Surrogate-model predictions

Crystal; Space group; System; Theory; Result
monoclinic HfO2; P21/c; nearest-neighbor pair of a Cu_i interstitial and Al at a Hf site; ML-predicted HSE06; E_B (neutral) 5.22 eV
4H-SiC; -; nearest-neighbor pair of an extra, interstitial Na atom and Pt at a C site; ML-HSE06; complex binding energy, Pt_C(-1) + Na_i(+1) → Pt_C–Na_i(0) 1.01 eV